Estimated by a model fitted to DFT

Calculations on K2PtCl4(001) covered by RbHoS2(0001) with estimated r2SCAN+rVV10 yield a work of separation of 0.67 J/m².
Calculations on tetragonal TiAlN$_{2}$ (001) [rock salt (100)] deposited on tetragonal BaCu$_{2}$O$_{2}$ (001) with estimated r2SCAN+rVV10 (remark: this method failed a lab check: work of separation) yield a work of separation of 1.86 J/m².
Calculations on hexagonal WC (10$\bar{1}$0) deposited on cubic BaS (100) with estimated r2SCAN+rVV10 (remark: this method failed a lab check: work of separation) yield a work of separation of 0.87 J/m².
With estimated r2SCAN+rVV10, we obtain for orthorhombic Bi$_{2}$Al$_{4}$O$_{9}$ (100) deposited on tetragonal CuGaS$_{2}$ (101) a work of separation of 0.68 J/m².
With estimated r2SCAN+rVV10, we obtain for hexagonal Hf$_{3}$Al$_{3}$C$_{5}$ (0001) deposited on hexagonal TaS$_{2}$ (0001) a work of separation of 3.17 J/m².
With estimated r2SCAN+rVV10, we obtain for Al (001) on rutile-type GeO$_{2}$ (110) (remark: this method failed a lab check: a work of adhesion's change between two substrates) a work of separation of 1.44 J/m².
Calculations on trigonal MgBe$_{2}$N$_{2}$ (0001) deposited on cubic TbN (100) with estimated r2SCAN+rVV10 yield a work of separation of 1.09 J/m².
With estimated r2SCAN+rVV10, we obtain for cubic Pd (110) deposited on cubic La$_{2}$Hf$_{2}$O$_{7}$ (110) (remark: this method failed a lab check: work of separation) a work of separation of 1.14 J/m².
Calculations on monoclinic TiS$_{3}$ (001) deposited on rhombohedral B$_{6}$P (10$\bar{1}$1) with estimated r2SCAN+rVV10 yield a work of separation of 1.55 J/m².
Calculations on orthorhombic BaAg$_{2}$ (112) deposited on tetragonal TaRu (101) with estimated r2SCAN+rVV10 yield a work of separation of 2.26 J/m².
Calculations on orthorhombic CaAg (010) deposited on orthorhombic NiSi (111) with estimated r2SCAN+rVV10 yield a work of separation of 2.19 J/m².
With estimated r2SCAN+rVV10, we obtain for Fd-3m Ge(110) on P-62m CaP(10-10) a work of separation of 1.69 J/m².
Calculations on Pt$_{3}$Sn (111) on corundum-type Al$_{2}$O$_{3}$ (01$\bar{1}$2) with estimated r2SCAN+rVV10 (remark: this method failed a lab check: a work of adhesion's change between two substrates) yield a work of separation of 1.14 J/m².
With estimated r2SCAN+rVV10, we obtain for P63/mmc V2AlC(0001) on F-43m AlSb(111)B (remark: this method failed a lab check: work of separation) a work of separation of 3.29 J/m².
Calculations on rhombohedral GeSb$_{2}$Te$_{4}$ (0001) deposited on cubic ZnS (110) with estimated r2SCAN+rVV10 yield a work of separation of 0.27 J/m².
With estimated r2SCAN+rVV10, we obtain for hexagonal Tc (10$\bar{1}$0) deposited on hexagonal Lu (10$\bar{1}$0) a work of separation of 4.16 J/m².
Calculations on orthorhombic CrB$_{4}$ (001) deposited on orthorhombic NdGaO$_{3}$ (110) with estimated r2SCAN+rVV10 (remark: this method failed a lab check: work of separation) yield a work of separation of 1.97 J/m².
With estimated r2SCAN+rVV10, we obtain for tetragonal CuAlTe$_{2}$ (110) deposited on cubic GeTe (110) a work of separation of 0.72 J/m².
With estimated r2SCAN+rVV10, we obtain for I4/mcm W2B(101) on Pm-3m ErMg(100) a work of separation of 3.73 J/m².
Calculations on trigonal PtSe$_{2}$ (0001) deposited on cubic Rb$_{2}$PbCl$_{6}$ (111) with estimated r2SCAN+rVV10 (remark: this method failed a lab check: work of separation) yield a work of separation of 0.31 J/m².
Calculations on Be (0001) on PtCoO$_{2}$ (11$\bar{2}$0) with estimated r2SCAN+rVV10 (remark: this method has passed no lab check, and failed one on pairs that react) yield a work of separation of 3.11 J/m².
Calculations on cubic Fe (110) deposited on rhombohedral BaNiF$_{6}$ (11$\bar{2}$0) with estimated r2SCAN+rVV10 (remark: this method failed a lab check: work of separation) yield a work of separation of 2.37 J/m².
Calculations on hexagonal Ti$_{2}$AlN (0001) deposited on orthorhombic Co$_{2}$Si (001) with estimated r2SCAN+rVV10 yield a work of separation of 4.93 J/m².
Calculations on hexagonal YSi$_{2}$ (11$\bar{2}$0) deposited on orthorhombic Zr$_{2}$Se (100) with estimated r2SCAN+rVV10 yield a work of separation of 1.42 J/m².
With estimated r2SCAN+rVV10, we obtain for cubic Li$_{3}$NbO$_{4}$ (100) deposited on orthorhombic RuP$_{2}$ (101) a work of separation of 0.83 J/m².
With estimated r2SCAN+rVV10, we obtain for cubic Ir (100) deposited on hexagonal CoSn (10$\bar{1}$0) a work of separation of 4.69 J/m².
Calculations on P42/mnm MoO2(101) on R-3c IrF3(0001) with estimated r2SCAN+rVV10 (remark: this method failed a lab check: work of separation) yield a work of separation of 1.83 J/m².
Calculations on Pm-3m Sr3SnO(110) on Ia-3 Y2O3(110) with estimated r2SCAN+rVV10 (remark: this method failed a lab check: work of separation) yield a work of separation of 1.09 J/m².
Calculations on orthorhombic KO (111) deposited on rhombohedral CaMgC$_{2}$O$_{6}$ (10$\bar{1}$4) with estimated r2SCAN+rVV10 yield a work of separation of 0.41 J/m².
With estimated r2SCAN+rVV10, we obtain for tetragonal CdSnP$_{2}$ (110) deposited on cubic Ca$_{3}$BiN (110) a work of separation of 1.16 J/m².
With estimated r2SCAN+rVV10, we obtain for Mg(0001) on La-ended La2SiO5(010) (X1 oxyorthosilicate structure) (remark: this method failed a lab check: a work of adhesion's change between two substrates) a work of separation of 0.85 J/m².
With estimated r2SCAN+rVV10, we obtain for hexagonal Ru (0001) deposited on cubic NaBr (100) (remark: this method failed a lab check: work of separation) a work of separation of 0.54 J/m².